Predictions of a model fitted to DFT for real and hypothetical materials (not simulated directly)

ML-DFT-r2SCAN predicts that amorphous Al54Y43As3 oxide (remark: a learned potential made the glass) has a formation energy E$_{f}$ of -3.38 eV per atom.
ML-r2SCAN+rVV10 gives the La$_{4}$BiSe$_{4}$(0001) surface [P-3m1, trigonal] a workfunction of 4.60 eV.
ML-r2SCAN with hybrid band edges predicts that AlTaO$_{4}$ in contact with Ge (remark: a learned potential made the glass; this method failed a lab check) has a band offset CBM(AlTaO$_{4}$) − CBM(Ge) of 2.15 eV.
ML-r2SCAN+U, with HSE06's ε∞ predicts that MgNiTi$_{3}$O$_{8}$ [C2/c, monoclinic] has a static relative permittivity of 22.0.
ML-DFT-r2SCAN predicts that NaLa4AuO8 [Cmmm] has a bulk elastic modulus of 117 GPa.
ML-DFT-r2SCAN gives Y$_{11}$MnGa$_{20}$O$_{48}$ [C2, monoclinic] a m$_{h}$ of 23.5 m_e.
ML-DD-RSH-CAM predicts that $\mathrm{Va_{F}}$ in AcOF [P4/nmm, tetragonal] (remark: further charges may be stable) has an ε(0/1-) − E$_{v}$ of 6.50 eV.
ML-r2SCAN+rVV10 with HSE06 band edges predicts that cubic KBr(100) with a cubic V(110) overlayer (remark: this method failed a lab check) has an n-type barrier height of 0.79 eV.